Q: What does ML-r²SCAN+rVV10 give for a SnTe(110)/Si(110) stack (remark: this method failed a lab check)?
A: The ideal work of separation is 1.3 J m⁻².

Q: What does ML-r²SCAN+rVV10 give for I4/mcm Ta2Ni(101) on Amm2 KNbO3(010), fit 2 (remark: this method failed a lab check)?
A: The ideal work of separation is 2.2 J m⁻².

Q: What does ML-r²SCAN+rVV10 give for P42/mnm RuO2(101) on R-3m PtCoO2(01-12), fit 2 (remark: this method failed a lab check)?
A: The ideal work of separation is 2.2 J m⁻².

Task: estimate the ML-r²SCAN+rVV10 result for Cmcm TiSi2(010) on F-43m TiPtSn(110) (remark: this method failed a lab check).
Answer: ideal work of separation 2.9 J m⁻²